# Surrogate-model predictions for known or invented materials (not first-principles results)

Compound & Symmetry & Functional & Remark & Result \\
\hline
AlAsP (37.5% P)–GaP heterointerface, (001) orientation, at the in-plane lattice constant of GaAs$_{0.5}$P$_{0.5}$ & - & ML-HSE06 + spin-orbit coupling & this method failed a lab check & valence band lineup (AlAs$_{0.625}$P$_{0.375}$ measured from GaP) -0.31 eV \\
Mg$_{9}$Ti$_{3}$Ga$_{2}$O$_{18}$ & P6$_{3}$22, hexagonal & ML-r²SCAN & - & r2SCAN electronic dielectric constant 3.78 \\
LaAu$_{4}$Zn$_{3}$ & Immm, orthorhombic & ML-r²SCAN & - & K$_{0}$ 100 GPa \\
Ba$_{3}$Pt in contact with a-HfSiO$_{4}$ & - & ML-r²SCAN & a learned potential made the glass; this method failed a lab check & EWF 3.62 eV \\